ScAlBiB3O9 in Cmcm was studied in ML-r2SCAN, where its static εr equals 16.7.
Li on Mg's site in Mg3P2 in P42/nmc was studied in an ML model of the study of a defect (r²SCAN, against HSE06's band edges, with one trapped carrier's self-interaction removed) (remark: further charges may be stable), where its defect formation energy at mid-gap under the most favorable growth conditions equals 0.80 eV.
K2Na6SnGe3Se8S4 in Cmc21 was studied in ML-r²SCAN+rVV10 (remark: without LO-TO splitting), where its top zone-centre optical mode equals 383 cm⁻¹.
NaLaZnN2 in P2/m was studied in ML-r2SCAN, where its bulk elastic modulus equals 82 GPa.
V2O5 in P21/m was studied in ML-r²SCAN+U and HSE06, where its static εr equals 30.7.
The (111) surface plane of L12-ordered CoPd3 was studied in ML-r2SCAN, where its CH3 adsorption energy (r2SCAN) equals 0.60 eV.
Within ML-r²SCAN+rVV10, Pnnm CrB4(100) on R-3m Sb2Te2Se(0001) (remark: this method failed a lab check) is found to have a work of separation W_sep of 1.97 J/m².
The (01-13) surface plane of Sc6H4C3F2 in P-3m1 was studied in ML-r²SCAN+rVV10, where its surface energy γ equals 1.14 J/m².
Within ML-r²SCAN+rVV10, GePt3Pb4Se16 in P-1 (remark: without LO-TO splitting) is found to have a top zone-centre optical mode of 258 cm⁻¹.
Cs2Mg2Ta2GaSbN8 in P-1 was studied in ML-r²SCAN+rVV10, where its hole effective mass mh* equals 3.8 m_e.
Within ML-r2SCAN, BaCr2CuSbTe6 in R-3m is found to have a formation enthalpy of -0.58 eV/atom.
Within ML-r²SCAN+rVV10, the neutral Cd vacancy in CdSe2 in Pa-3 (Cd-rich) is found to have an E_form of 2.00 eV.
Within ML-r²SCAN+rVV10 with HSE06 band edges, the InP (110)/Mg2PN3 (100) heterointerface is found to have an Ev(InP) - Ev(Mg2PN3) of 0.43 eV.
Within ML-r²SCAN+rVV10 with HSE06 band edges, monolayer Bi2Te3 on ZrSiTe (remark: this method failed a lab check) is found to have an n-type Schottky barrier of -0.11 eV.
Within ML-r²SCAN+rVV10, CdBeTe2 in Pmc21 is found to have a bulk elastic modulus of 49.7 GPa.
BaAl2GeS6 in P1 was studied in ML-r2SCAN (remark: without LO-TO splitting), where its top zone-centre optical mode equals 480 cm⁻¹.
Within ML-HSE06, melt-quenched amorphous S48As28Ga18Sb6 (remark: a learned potential made the glass) is found to have a predicted bandgap without tail states of 2.13 eV.
Within ML-r²SCAN+rVV10 with HSE06 band edges, the TlBiS2 (10-14)/NbRuSb (100) heterointerface is found to have an Ev(TlBiS2) - Ev(NbRuSb) of -0.14 eV.
amorphous Sb53In18Se29 was studied in ML-r²SCAN+rVV10 (remark: a learned potential made the glass), where its mass density equals 5.95 g/cm³.
Within ML-r²SCAN+D3, melt-quenched amorphous Se69Ga17Si11As3 (remark: a learned potential made the glass) is found to have a per-atom formation energy of -0.35 eV/atom.
Li5Mo5As4P6O35 in P1 was studied in ML-r²SCAN+U, where its average electron effective mass equals 11.0 m_e.
Within an ML model of the study of a defect (r²SCAN+rVV10, against HSE06's band edges, with one trapped carrier's self-interaction removed), a Cl-on-Se substitution in Sr3PbSe4 in I-43m (remark: further charges may be stable) is found to have a defect formation energy at mid-gap under the most favorable growth conditions of 0.21 eV.
Within ML-r²SCAN+rVV10, Ca6Pb3Se2S4I6 in P-1 is found to have a formation enthalpy of -1.68 eV/atom.
Within ML-r²SCAN+rVV10, LiNpBiTeS3 in Pmn21 (at 300 K) is found to have a lattice thermal conductivity κl in the absence of isotopic disorder of 2.07 W/(m·K).
Pca21 ZrO2(100) on P63/mmc SrCuAs(0001) was studied in ML-r²SCAN+rVV10 (remark: this method failed a lab check), where its work of separation W_sep equals 0.87 J/m².
Within ML-r2SCAN, dilute-limit Pd incorporation in Ru in P63/mmc is found to have a solution energy E_sol (elemental solute reference) of 0.72 eV.
amorphous C81H19 at 2.671 g/cm³ was studied in ML-r²SCAN+rVV10 (remark: a learned potential made the glass), where its modulus of elasticity equals 487 GPa.
SiTeS in Cc (at 300 K) was studied in ML-r²SCAN+rVV10, where its lattice thermal conductivity κl in the absence of isotopic disorder equals 2.37 W/(m·K).
ZrSiS in P4/nmm was studied in ML-r2SCAN, where its bulk resistivity at room temperature equals 20.7 micro-ohm cm.
Within ML-r²SCAN with HSE06 band edges, B on Ga's site in GaB4As5 in I-4 (remark: further charges may be stable) is found to have a charge-state transition level (0/-1) referenced to the VBM of 1.65 eV.
the BaCu2O2 (100)/Tb2O2Te (102) interface, lattice match 2 was studied in ML-r²SCAN+rVV10 (remark: this method failed a lab check), where its work of separation W_sep equals 1.28 J/m².
RaBaTi2O6 in I4mm was studied in ML-r²SCAN+rVV10, where its predicted E_gap equals 2.26 eV.